Estimated by a model fitted to DFT

crystal & case & method & remark & result \\
\hline
3C-SiC & S_C-H_i pair & ML-predicted HSE06 & - & energy lowering upon pairing, S_C(+2) + H_i(-1) → S_C–H_i(+1) 1.44 eV \\
monoclinic HfO2 & Se replacing an O atom beside a Fe atom occupying a Hf site & estimated HSE06 & shallow levels aren't counted & +6/+5 thermodynamic level (from VBM) 0.54 eV \\